Surrogate-model predictions

orthorhombic Y3TaO7(010) on cubic MgSc2S4(100) / estimated r2SCAN+rVV10 / work of separation 1.71 J/m²
tetragonal MnPd(001) on rhombohedral NaHoS2(10-14) / estimated r2SCAN+rVV10 (remark: this method failed a lab check: work of separation) / work of separation 1.94 J/m²
hexagonal LaCu2(10-11) on tetragonal MnPd(001) / estimated r2SCAN+rVV10 / work of separation 2.66 J/m²
cubic Si(110) on cubic YPtSb(110) / estimated r2SCAN+rVV10 / work of separation 2.07 J/m²